compound & space group & method & estimated band gap [eV] \\
\hline
Ti₁₈In₈Pd₄C₁₇ & Pm, monoclinic & ML-DFT (r2SCAN) & 0.00 \\